Machine-learning estimates, not calculations

| Formula | Symmetry | Case | Functional | Result |
|---|---|---|---|---|
| Ga2O3 | C2/m | B migration by the interstitial mechanism, β-phase, charge +1 | surrogate HSE06 | hopping barrier for long-range diffusion 1.26 eV |
| SiGe | F-43m | P migration by the interstitial mechanism, ordered zinc-blende, charge +3 | ML-r2SCAN | migration barrier 1.09 eV |
| Rh | - | Ge_Rh bound to a nearest-neighbour Rh vacancy, fcc | ML-predicted r2SCAN | energy barrier for diffusion (excluding formation) 1.56 eV |
| ZnO | - | Ti_Zn–V_Zn complex, q = 0, wurtzite | ML-estimated r2SCAN | migration barrier 1.46 eV |
| BAs | - | interstitial Si atoms, q = -1, zinc-blende | surrogate r2SCAN | rate-limiting migration barrier 1.33 eV |
| ZnTe | F-43m | diffusing P interstitials in the +1 charge state, zinc-blende | estimated r2SCAN | rate-limiting migration barrier 0.6 eV |
| GaP | F-43m | interstitial Sn in the 0 charge state, zinc-blende | ML-predicted r2SCAN | migration enthalpy 0.88 eV |
| InGaAs2 | P-4m2 | Cr migration by the interstitial mechanism, ordered zinc-blende, charge 0 | surrogate HSE06 | rate-limiting migration barrier 0.39 eV |
| SiC | - | -1 state of S substituting Si and migrating via a Si vacancy, 4H | surrogate r2SCAN | migration barrier 4.28 eV |
| SnO2 | - | +2 state of Cr atom at an interstitial site, rutile | estimated r2SCAN | migration energy 1.01 eV |
| θ-Al2O3 | - | Y(i) [+1] | ML-predicted HSE06 | migration barrier 0.92 eV |
| GeO2 | - | substitutional Fe on the Ge sublattice diffusing with a Ge vacancy in the 0 charge state, rutile | ML-estimated HSE06 | hopping barrier for long-range diffusion 3 eV |
| hexagonal La2O3 | - | Ni_i in the +1 charge state | ML-r2SCAN | rate-limiting migration barrier 0.74 eV |
| tetragonal SrTiO3 | - | F_O–V_O pair in charge state +1 | ML-HSE06 | energy barrier for diffusion (excluding formation) 1.91 eV |
| germanium | - | +2 state of Co in interstitial configuration | surrogate r2SCAN | migration enthalpy 0.39 eV |
| Sc2O3 | Ia-3 | +1 state of Cl_O with a neighbouring V_O, bixbyite | ML-estimated r2SCAN | migration energy 2.92 eV |